Surrogate-model predictions

crystal; system; method; result
monoclinic HfO2; Y_Hf substitution next to interstitial beryllium; surrogate HSE06; binding energy (positive if they attract) (Fermi level at mid-gap) 0.66 eV
α-quartz SiO2; N_O-V_Si pair; ML-HSE06; binding energy (Fermi level at mid-gap) 3.27 eV